# Surrogate-model predictions for materials that may not exist (not simulated directly)

With ML-r2SCAN with HSE06 band edges, we obtain for a vacant Y site in AlScYBN4 (space group Immm, #71) (optimal growth conditions for forming the defect) (remark: further charges may be stable) a formation energy E_f of the defect with charge 0 for a Fermi level at the top of the valence band of 5.21 eV.